Machine-learning estimates, not calculations

zinc-blende SiGe (space group F-43m), Ni on Ge's site next to Zn on Ge's site, an ordered alloy; ML-predicted DFT-HSE06 (remark: shallow levels aren't counted); (-/2-) double acceptor level above the valence band: 0.5 eV
beta-Ga2O3 (space group No. 12), complex of chlorine at the oxygen position and the fluorine interstitial (Cl_O–F_i); surrogate DFT-HSE06 (remark: shallow levels aren't counted); (+/0) donor level above the valence band: 0.78 eV
4H-SiC, complex of silver at the carbon position and the nitrogen interstitial (Ag_C–N_i); ML-predicted DFT-HSE06 (remark: shallow levels aren't counted); (-/2-) double acceptor level above the valence band: 2.3 eV
GaAs, complex of chlorine at the arsenic position and the cobalt interstitial (Cl_As–Co_i); estimated DFT-HSE06 (remark: shallow levels aren't counted); (+/-) transition level above the valence band: 1.34 eV
alpha-quartz SiO2 (space group P3221), Na on Si's site next to interstitial Li; ML-estimated DFT-HSE06 (remark: shallow levels aren't counted); (-/2-) double acceptor level above the valence band: 3.69 eV
hexagonal BN, complex of the carbon interstitial and the sodium interstitial (C_i–Na_i); ML-estimated DFT-HSE06 (remark: shallow levels aren't counted); acceptor ionization energy (0/-): 2.92 eV
Si, complex of a substitutional phosphorus atom and the copper interstitial (P_Si–Cu_i); ML-DFT-HSE06 (remark: shallow levels aren't counted); (+/0) donor level above the valence band: 0.74 eV
cubic diamond (C), complex of a substitutional nitrogen atom and a substitutional oxygen atom (NC–OC); surrogate DFT-HSE06 (remark: shallow levels aren't counted); (+/0) donor level above the valence band: 2.21 eV
argutite (GeO2), complex of phosphorus at the oxygen position and the potassium interstitial (P_O–K_i); estimated DFT-HSE06 (remark: shallow levels aren't counted); (2+/+) double donor level above the valence band: 1.23 eV
2H-WSe2 (space group P63/mmc), Ta on W's site next to interstitial F; surrogate DFT-HSE06 (remark: shallow levels aren't counted); (-/2-) double acceptor level above the valence band: 0.37 eV
cubic Sc2O3, complex of magnesium at the scandium position and tin at the scandium position (MgSc–SnSc); ML-estimated DFT-HSE06 (remark: shallow levels aren't counted); (0/2-) transition level above the valence band: 4.55 eV
InGaZnO4 (space group No. 10), complex of tungsten at the gallium position and the nitrogen interstitial (W_Ga–N_i), an ordered alloy; ML-estimated DFT-HSE06 (remark: shallow levels aren't counted); (5+/4+) transition level above the valence band: 0.06 eV
zircon-type HfSiO4, complex of silver at the silicon position and an oxygen vacancy defect (AgSi–VO); surrogate DFT-HSE06 (remark: shallow levels aren't counted); (2+/+) double donor level above the valence band: 0.44 eV
m-ZrO2, complex of scandium at the zirconium position and the carbon interstitial (Sc_Zr–C_i); ML-estimated DFT-HSE06 (remark: shallow levels aren't counted); acceptor ionization energy (0/-): 3.37 eV
GaN, complex of carbon at the gallium position and the fluorine interstitial (C_Ga–F_i); ML-estimated DFT-HSE06 (remark: shallow levels aren't counted); (2+/+) double donor level above the valence band: 0.46 eV
wurtzite AlN (space group P63mc), P on N's site next to interstitial N; ML-DFT-HSE06 (remark: shallow levels aren't counted); acceptor ionization energy (0/-): 2.93 eV
zircon (ZrSiO4), complex of fluorine at the oxygen position and lanthanum at the zirconium position (FO–LaZr); estimated DFT-HSE06 (remark: shallow levels aren't counted); (+/0) donor level above the valence band: 0.22 eV
HfO2 (space group No. 29), complex of carbon at the oxygen position and tungsten at the hafnium position (CO–WHf); ML-DFT-HSE06 (remark: shallow levels aren't counted); (6+/4+) transition level above the valence band: 2.37 eV
ZnTe, complex of chlorine at the tellurium position and oxygen at the tellurium position (ClTe–OTe); ML-estimated DFT-HSE06 (remark: shallow levels aren't counted); (+/-) transition level above the valence band: 1.77 eV
theta-Al2O3, complex of the chlorine interstitial and the manganese interstitial (Cl_i–Mn_i); ML-predicted DFT-HSE06 (remark: shallow levels aren't counted); (+/0) donor level above the valence band: 3.64 eV
molybdenite (MoS2) (space group No. 194), complex of calcium at the molybdenum position and indium at the molybdenum position (CaMo–InMo); ML-predicted DFT-HSE06 (remark: shallow levels aren't counted); (2-/3-) triple acceptor level above the valence band: 1.33 eV
wurtzite BeO (space group No. 186), complex of yttrium at the beryllium position and the cobalt interstitial (Y_Be–Co_i); surrogate DFT-HSE06 (remark: shallow levels aren't counted); (4+/3+) transition level above the valence band: 0.42 eV
beta-Si3N4, complex of iron at the silicon position and sulfur at the nitrogen position (FeSi–SN); ML-estimated DFT-HSE06 (remark: shallow levels aren't counted); acceptor ionization energy (0/-): 2.94 eV
hexagonal La2O3 (space group P-3m1), interstitial Be next to interstitial F; ML-predicted DFT-HSE06 (remark: shallow levels aren't counted); (+/-) transition level above the valence band: 4.17 eV
tetragonal SrTiO3, complex of manganese at the titanium position and antisite titanium on the strontium sublattice (MnTi–TiSr); ML-DFT-HSE06 (remark: shallow levels aren't counted); acceptor ionization energy (0/-): 2.76 eV
InP, complex of carbon at the phosphorus position and gallium at the phosphorus position (CP–GaP); estimated DFT-HSE06 (remark: shallow levels aren't counted); (+/0) donor level above the valence band: 0.36 eV
cubic BAs, complex of antisite arsenic on the boron sublattice and sulfur at the arsenic position (AsB–SAs); estimated DFT-HSE06 (remark: shallow levels aren't counted); (+/-) transition level above the valence band: 1.6 eV
Ge, complex of the chromium interstitial and the potassium interstitial (Cr_i–K_i); ML-DFT-HSE06 (remark: shallow levels aren't counted); (2+/+) double donor level above the valence band: 0.37 eV
ordered Hf0.5Zr0.5O2 (space group No. 7), complex of lanthanum at the zirconium position and interstitial zirconium (La_Zr–Zr_i), an ordered alloy; ML-estimated DFT-HSE06 (remark: shallow levels aren't counted); (3+/+) transition level above the valence band: 3.72 eV
ZnO, complex of niobium at the zinc position and yttrium at the zinc position (NbZn–YZn); ML-DFT-HSE06 (remark: shallow levels aren't counted); (3+/2+) triple donor level above the valence band: 1.53 eV
GaSb, complex of lithium at the gallium position and a gallium vacancy defect (LiGa–VGa); ML-estimated DFT-HSE06 (remark: shallow levels aren't counted); (2-/3-) triple acceptor level above the valence band: 0.29 eV
sphalerite (ZnS), complex of the fluorine interstitial and the nitrogen interstitial (F_i–N_i); surrogate DFT-HSE06 (remark: shallow levels aren't counted); acceptor ionization energy (0/-): 1.7 eV